# Output of a DFT surrogate for possibly hypothetical materials

Task: estimate the ML-r²SCAN+rVV10 result for bilayer CoI2 (remark: this method failed a lab check).
Answer: ideal work of separation 0.217 J/m^2

Task: estimate the ML-r²SCAN+rVV10 result for two-layer ZrTe$_{2}$ (remark: this method failed a lab check).
Answer: ideal work of separation 0.323 J/m^2

Q: What does ML-r²SCAN+rVV10 give for bilayer ZrCu2S4 (remark: this method failed a lab check)?
A: The ideal work of separation is 0.357 J/m^2.

Task: estimate the ML-r²SCAN+rVV10 result for bilayer LiI (remark: this method failed a lab check).
Answer: ideal work of separation 0.187 J/m^2

Q: What does ML-r²SCAN+rVV10 give for bilayer HgS2 (remark: this method failed a lab check)?
A: The ideal work of separation is 0.396 J/m^2.

Task: estimate the ML-r²SCAN+rVV10 result for two-layer Nb$_{4}$Co$_{2}$PtSe$_{12}$ (remark: this method failed a lab check).
Answer: ideal work of separation 0.349 J/m^2

Q: What does ML-r²SCAN+rVV10 give for two-layer Mg(OAg)$_{2}$ (remark: this method failed a lab check)?
A: The ideal work of separation is 0.423 J/m^2.

Task: estimate the ML-r²SCAN+rVV10 result for two-layer FeOCl (remark: this method failed a lab check).
Answer: ideal work of separation 0.222 J/m^2

Task: estimate the ML-r²SCAN+rVV10 result for two-layer MgP (remark: this method failed a lab check).
Answer: ideal work of separation 0.324 J/m^2

Q: What does ML-r²SCAN+rVV10 give for two-layer Na$_{2}$Sn(OH)$_{6}$ (remark: this method failed a lab check)?
A: The ideal work of separation is 0.434 J/m^2.

Q: What does ML-r²SCAN+rVV10 give for two-layer NbMoS$_{4}$ (remark: this method failed a lab check)?
A: The ideal work of separation is 0.379 J/m^2.

Q: What does ML-r²SCAN+rVV10 give for two-layer V$_{3}$Se$_{4}$ (remark: this method failed a lab check)?
A: The ideal work of separation is 0.352 J/m^2.

Q: What does ML-r²SCAN+rVV10 give for bilayer VCl2 (remark: this method failed a lab check)?
A: The ideal work of separation is 0.203 J/m^2.

Q: What does ML-r²SCAN+rVV10 give for two-layer CaCdPBr (remark: this method failed a lab check)?
A: The ideal work of separation is 0.294 J/m^2.

Task: estimate the ML-r²SCAN+rVV10 result for two-layer LiAlP$_{2}$S$_{6}$ (remark: this method failed a lab check).
Answer: ideal work of separation 0.230 J/m^2

Task: estimate the ML-r²SCAN+rVV10 result for two-layer NbRhTe$_{4}$ (remark: this method failed a lab check).
Answer: ideal work of separation 0.367 J/m^2

Task: estimate the ML-r²SCAN+rVV10 result for bilayer Nb3Br8 (remark: this method failed a lab check).
Answer: ideal work of separation 0.235 J/m^2

Q: What does ML-r²SCAN+rVV10 give for two-layer RbOH (remark: this method failed a lab check)?
A: The ideal work of separation is 0.384 J/m^2.

Q: What does ML-r²SCAN+rVV10 give for two-layer ScOCl (remark: this method failed a lab check)?
A: The ideal work of separation is 0.209 J/m^2.

Task: estimate the ML-r²SCAN+rVV10 result for two-layer TaCoTe$_{3}$ (remark: this method failed a lab check).
Answer: ideal work of separation 0.339 J/m^2

Q: What does ML-r²SCAN+rVV10 give for two-layer V$_{2}$S$_{2}$O$_{7}$F$_{2}$ (remark: this method failed a lab check)?
A: The ideal work of separation is 0.399 J/m^2.

Q: What does ML-r²SCAN+rVV10 give for bilayer PdSeS (remark: this method failed a lab check)?
A: The ideal work of separation is 0.413 J/m^2.

Q: What does ML-r²SCAN+rVV10 give for bilayer VNi2Te3 (remark: this method failed a lab check)?
A: The ideal work of separation is 0.357 J/m^2.

Q: What does ML-r²SCAN+rVV10 give for bilayer NiBr2 (remark: this method failed a lab check)?
A: The ideal work of separation is 0.220 J/m^2.